Calculated results with some random noise added

When the (v$_{Ga}$–Ca$_{Ga}$) defect complex in wurtzite GaN [P6$_3$mc, no. 186] is calculated with approximate HSE06 (remark: Ca_Ga–v_Ga(-4) may not be converged; Ca_Ga–v_Ga can rearrange into a lower defect), the ε(−3/−4) − E$_v$ is 3.4 eV.
We ran approximate HSE06 on N on O's site next to Si on Al's site in α-Al2O3 [R-3c] and found that its donor ionization energy (+1/0) is 6.47 eV.
We ran approximate HSE06 on Ba on Hf's site next to Sr on Hf's site in monoclinic HfO2 [P21/c] and found that its ε(−2/−4) − E$_v$ is 2.08 eV.
When vacancy-assisted diffusion of substitutional C on O sites in HfSiO$_4$ [I4$_1$/amd, no. 141] (zircon-type, q=-2) is calculated with approximate HSE06 (remark: At the highest saddle the closed shell isn't the lowest electronic state), the E$_m$ along [0 1 0] is 4.62 eV.
We ran approximate HSE06 on diffusion of interstitial La in ZrO$_2$ [P2$_1$/c, no. 14] (monoclinic, q=+3) and found that its E$_m$ along [1 $\bar{1}$ 0] is 2.13 eV.
When vacancy-assisted diffusion of substitutional Na on Be sites in BeO [P6$_3$mc, no. 186] (wurtzite, q=-3) is calculated with approximate r2SCAN (remark: The guest and the vacancy have formal charges of one sign, so they may repel, and be kept together only by the definition), the migration barrier in the (0 0 1) plane is 1.97 eV.
We ran approximate HSE06 on Mg on Al's site next to S on N's site in wurtzite AlN [P63mc] and found that its binding energy of the complex (energy released on pairing) for E$_F$ at midgap is 0.65 eV.
We ran approximate r2SCAN on B migration by the vacancy mechanism in Y2O3 [Ia-3] (bixbyite, on Y's site, paired with a vacancy of Y, charge -3) and found that its energy barrier for three-dimensional migration is 2.64 eV.
When the (v$_{Ge}$–C$_{Si}$) defect complex in zinc-blende SiGe (atomically ordered alloy) is calculated with approximate HSE06 (remark: C_Si–v_Ge(-1) can rearrange into a lower defect; C_Si–v_Ge(-2) can rearrange into a lower defect), the E$_c$ − ε(−1/−2) is 0.08 eV.
When the (H$_{i}$–C$_{Si}$) defect complex in c-Si is calculated with approximate HSE06, the acceptor ionization energy (0/−1) is 1.46 eV.
We ran approximate HSE06 on Ge on Ga's site next to a vacancy of Ga in β-Ga2O3 [C2/m] (remark: the host may rearrange around v_Ga(-2); v_Ga can rearrange into a lower defect) and found that its binding energy of the complex (energy released on pairing) for E$_F$ at midgap is 1.47 eV.
When vacancy-assisted diffusion of substitutional As on Si sites in CoSi$_2$ [Fm$\bar{3}$m, no. 225] (fluorite-type) is calculated with approximate r2SCAN, the energy barrier for three-dimensional migration is 2.13 eV.
When the (v$_{S}$–Al$_{Zn}$) defect complex in zinc-blende ZnS [F$\bar{4}$3m, no. 216] is calculated with approximate HSE06, the binding energy of the complex (energy released on pairing) for E$_F$ at the CBM is 0.57 eV.